Machine-learning estimates for materials that may not exist.

With ML-DFT (r2SCAN), we obtain for the (Hg_Si + Si_Hg) defect complex in Hg₂O₄Si [Pnma] (charge: 0) an antisite pair formation energy (nearby sites) of 4.02 eV.
With ML-DFT (r2SCAN), we obtain for AlCuNiY [R3m] an estimated E_g of 0.00 eV.
With ML-DFT (r2SCAN), we obtain for AuCsO₁₀S₂Sr [P1̄] a static k value of 6.22.
With ML-r²SCAN+rVV10 with HSE06 band edges, we obtain for a H interstitial (Hᵢ) in As₂BaMg₂ [P3̄m1] (in the growth that favours it most) (remark: further charges may be stable) a defect formation enthalpy with the Fermi energy at midgap of 1.52 eV.
Calculations on a neutral Ru vacancy in Ru2TaGe [I4/mmm] (Ru-rich) with ML-DFT (r2SCAN) yield a defect formation energy of 0.74 eV.
Calculations on the Ni(111)/monolayer MoSi₂N₄ junction with ML-r²SCAN+rVV10 with HSE06 band edges (remark: this method failed a lab check) yield an E_c − E_F at the interface of 0.23 eV.
With ML-hybrid DFT (HSE06), we obtain for Si incorporated on the Al sublattice (Si_Al) in Al₃CuSe₈SnZn [P2₁] (remark: further charges may be stable) a (0/+1) charge transition level above the VBM of 1.45 eV.
With ML-hybrid DFT (HSE06), we obtain for LiPtScSi [Imma] an estimated E_g of 0.62 eV.